{"compound": "tetragonal CsZn2I6Cl", "space_group": "#91", "method": "ML-r²SCAN", "formation enthalpy [eV atom⁻¹]": -0.88}
{"compound": "orthorhombic TiNiAu2", "space_group": "#59", "system": "neutral Ni-site vacancy, Ni-rich limit", "method": "ML-r²SCAN", "formation energy E_f [eV]": 1.09}
{"compound": "V3IrO7", "space_group": "Cmcm", "system": "(021) surface", "method": "ML-r²SCAN", "surface energy per unit area [J/m²]": 1.14}
{"compound": "Na3Sc3TeSe8", "space_group": "R-3m", "system": "Na vacancy", "method": "ML-HSE06", "remark": "further charges may be stable", "ε(0/−1) − Ev [eV]": 0.05}
{"compound": "monoclinic Sn2Au2S6(010) surface", "space_group": "#14", "system": "from the bulk band edges", "method": "ML-r2SCAN+rVV10", "IP [eV]": 5.55}
{"compound": "monoclinic BaWTeO5F2", "space_group": "#14", "system": "Cl substituting for O", "method": "ML-DD-RSH-CAM", "remark": "further charges may be stable", "ε(0/−1) − Ev [eV]": 5.09}
{"compound": "hexagonal Zr3Nb2Ga3(10-11) surface", "space_group": "#193", "method": "ML-r2SCAN+rVV10", "surface energy per unit area [J/m²]": 2.45}
{"compound": "hexagonal Mg2FeMo2Pd", "space_group": "#183", "method": "ML-r²SCAN", "plasma frequency ωp [eV]": 2.99}